Values estimated by a neural network for materials that may not exist (not simulated directly).

ML-r²SCAN run on RbRhO4 in I41md finished: estimated electronic band gap = 0.14 eV
ML-r2SCAN+rVV10 run on double-layer La2Se5 (remark: this method failed a lab check) finished: reversible work of separation per unit interface area = 0.368 J/m²